Values estimated by a neural network for known or invented materials:

* BaPdSnSb (space group Cmcm), (001) facet: ML-r2SCAN+rVV10 work function Φ 3.63 eV